crystal & functional & remark & work of adhesion (Wad) [J/m2] \\
\hline
double-layer LaAgP₂Te₆ & ML-r2SCAN+rVV10 & this method failed a lab check & 0.29 \\
double-layer Sb₂Se₂O & ML-r2SCAN+rVV10 & this method failed a lab check & 0.33 \\
double-layer CoTe & ML-r2SCAN+rVV10 & this method failed a lab check & 0.37 \\
double-layer TiVSe₄ & ML-r2SCAN+rVV10 & this method failed a lab check & 0.35 \\